Properties predicted by machine learning for possibly hypothetical materials:

When the 1L WSSe (S side down)/Sn(101) interface is calculated with ML-r2SCAN+rVV10 with HSE06 band edges (remark: this method failed a lab check), the electron barrier is 0.53 eV. We ran ML-r2SCAN+rVV10 with HSE06 band edges on the 1L InSe/RuAl(110) interface (remark: this method failed a lab check) and found that its electron barrier is 0.84 eV. We ran ML-r2SCAN+rVV10 with HSE06 band edges on the 1L MoSSe (S side down)/Au(100) interface (remark: this method failed a lab check) and found that its electron barrier is 0.51 eV. When monolayer PtS2 on ZrC(100) is calculated with ML-r2SCAN+rVV10 with HSE06 band edges (remark: this method failed a lab check), the electron barrier is 0.60 eV. When the 1L antimonene/Pb(111) interface is calculated with ML-r2SCAN+rVV10 with HSE06 band edges (remark: this method failed a lab check), the electron barrier is 0.64 eV. We ran ML-r2SCAN+rVV10 with HSE06 band edges on monolayer WS2 on NiSi2(110) (remark: this method failed a lab check) and found that its electron barrier is 1.01 eV. When the 1L GaSe/Cd(101̄0) interface is calculated with ML-r2SCAN+rVV10 with HSE06 band edges (remark: this method failed a lab check), the electron barrier is 0.73 eV. We ran ML-r2SCAN+rVV10 with HSE06 band edges on the 1L ZrS₃/Ag(111) interface (remark: this method failed a lab check) and found that its electron barrier is 0.04 eV. When monolayer WSSe (S side down) on VN(100) is calculated with ML-r2SCAN+rVV10 with HSE06 band edges (remark: this method failed a lab check), the electron barrier is 0.24 eV. We ran ML-r2SCAN+rVV10 with HSE06 band edges on the 1L BiOCl/IrO₂(110) interface (remark: this method failed a lab check) and found that its electron barrier is 0.33 eV. When the 1L GaS/VSe₂ interface is calculated with ML-r2SCAN+rVV10 with HSE06 band edges (remark: this method failed a lab check), the electron barrier is 1.58 eV. We ran ML-r2SCAN+rVV10 with HSE06 band edges on the 1L α-In₂Se₃ (tetrahedral In down)/Bi(0001) interface (remark: this method failed a lab check) and found that its electron barrier is 0.32 eV. When the 1L α-In₂Se₃ (octahedral In down)/graphite interface is calculated with ML-r2SCAN+rVV10 with HSE06 band edges (remark: this method failed a lab check), the electron barrier is -0.17 eV. We ran ML-r2SCAN+rVV10 with HSE06 band edges on monolayer GaTe on Nb2CS2 (remark: this method failed a lab check) and found that its electron barrier is 1.74 eV. When the 1L ZrS₃/ZrSiS interface is calculated with ML-r2SCAN+rVV10 with HSE06 band edges (remark: this method failed a lab check), the electron barrier is 0.24 eV. When the 1L α-In₂Se₃ (tetrahedral In down)/Zn(101̄0) interface is calculated with ML-r2SCAN+rVV10 with HSE06 band edges (remark: this method failed a lab check), the electron barrier is 0.24 eV. When the 1L TiS₃/VTe₂ interface is calculated with ML-r2SCAN+rVV10 with HSE06 band edges (remark: this method failed a lab check), the electron barrier is 0.36 eV. We ran ML-r2SCAN+rVV10 with HSE06 band edges on the 1L SnS₂/ZrC(100) interface (remark: this method failed a lab check) and found that its electron barrier is 0.14 eV. We ran ML-r2SCAN+rVV10 with HSE06 band edges on monolayer PbI2 on RuO2(110) (remark: this method failed a lab check) and found that its electron barrier is 1.17 eV. When the 1L WSSe (Se side down)/Mo(110) interface is calculated with ML-r2SCAN+rVV10 with HSE06 band edges (remark: this method failed a lab check), the electron barrier is 0.89 eV. We ran ML-r2SCAN+rVV10 with HSE06 band edges on monolayer WSi2N4 on Pd(111) (remark: this method failed a lab check) and found that its electron barrier is 1.34 eV. When the 1L GeS/Co(101̄0) interface is calculated with ML-r2SCAN+rVV10 with HSE06 band edges (remark: this method failed a lab check), the electron barrier is 0.84 eV. When the 1L HfS₂/Cr(110) interface is calculated with ML-r2SCAN+rVV10 with HSE06 band edges (remark: this method failed a lab check), the electron barrier is 0.49 eV. We ran ML-r2SCAN+rVV10 with HSE06 band edges on monolayer BiOI on Ag(100) (remark: this method failed a lab check) and found that its electron barrier is -0.57 eV. We ran ML-r2SCAN+rVV10 with HSE06 band edges on the 1L GeS/Ni(111) interface (remark: this method failed a lab check) and found that its electron barrier is 0.93 eV. We ran ML-r2SCAN+rVV10 with HSE06 band edges on the 1L SnSe/TiTe₂ interface (remark: this method failed a lab check) and found that its electron barrier is 1.42 eV. We ran ML-r2SCAN+rVV10 with HSE06 band edges on the 1L SnSe/Fe(110) interface (remark: this method failed a lab check) and found that its electron barrier is 0.76 eV. When the 1L SnS/Nb₂CS₂ interface is calculated with ML-r2SCAN+rVV10 with HSE06 band edges (remark: this method failed a lab check), the electron barrier is 1.90 eV. When monolayer α-In2Se3 (tetrahedral In down) on In(101) is calculated with ML-r2SCAN+rVV10 with HSE06 band edges (remark: this method failed a lab check), the electron barrier is 0.15 eV. We ran ML-r2SCAN+rVV10 with HSE06 band edges on the 1L PbI₂/PtTe interface (remark: this method failed a lab check) and found that its electron barrier is 0.56 eV. We ran ML-r2SCAN+rVV10 with HSE06 band edges on monolayer GaTe on Cu3Au(111) (remark: this method failed a lab check) and found that its electron barrier is 0.55 eV. When the 1L PtSe₂/Sn(101) interface is calculated with ML-r2SCAN+rVV10 with HSE06 band edges (remark: this method failed a lab check), the electron barrier is 0.73 eV.